Formula, Symmetry, Case, Functional, Energy required to interchange two atoms on nearby lattice sites [eV]
HgCr₂Se₄, "Fd-3m, cubic", "Cr–Hg antisite pair, charge: 0", ML-DFT-r2SCAN, 1.80
Li₃CeBi₂S₆, "C2/m, monoclinic", "Ce–Li antisite pair, charge: 0", ML-r2SCAN+rVV10, 0.76
OsAs₂, "Pnnm, orthorhombic", "As–Os antisite pair, charge: 0", ML-DFT-r2SCAN, 5.45
Na₈MnZn₃Br₁₆, "P1, triclinic", "Na–Zn antisite pair, charge: 0", ML-DFT-r2SCAN, 0.74
LaAlSi₂, "P-3m1, trigonal", "Al–Si antisite pair, charge: 0", ML-DFT-r2SCAN, 1.07
Ga5C3N, P63/mmc, "C and N on each other's sites, charge: 0", ML-DFT-r2SCAN, -0.08
Mg2CdZnO4, I-42m, "Mg and Zn on each other's sites, charge: 0", ML-DFT-r2SCAN, 0.02
MnFe₃Zn₄, "Pm, monoclinic", "Fe–Mn antisite pair, charge: 0", ML-DFT-r2SCAN, -0.07
Sc₅IrAu₄, "P4/mmm, tetragonal", "Ir–Au antisite pair, charge: 0", ML-DFT-r2SCAN, 0.03
LiZrRuSb, "F-43m, cubic", "Ru–Sb antisite pair, charge: 0", ML-DFT-r2SCAN, 3.69
Ba₃Zn₂Sb₄, "C2/m, monoclinic", "Sb–Zn antisite pair, charge: 0", ML-r2SCAN+rVV10, 2.07
Sm₂CS, "P6₃/mmc, hexagonal", "C–S antisite pair, charge: 0", ML-DFT-r2SCAN, 2.81
Sr₂MgGe₂O₇, "P-42₁m, tetragonal", "Mg–Ge antisite pair, charge: 0", ML-DFT-r2SCAN, 2.12
Hf₆TaSn, "Pm-3, cubic", "Ta–Hf antisite pair, charge: 0", ML-DFT-r2SCAN, 0.05
Ir2UAl, Fm-3m, "Al and U on each other's sites, charge: 0", ML-DFT-r2SCAN, 1.17
Na₂CoSn₅, "I-42d, tetragonal", "Sn–Na antisite pair, charge: 0", ML-r2SCAN+rVV10, 0.87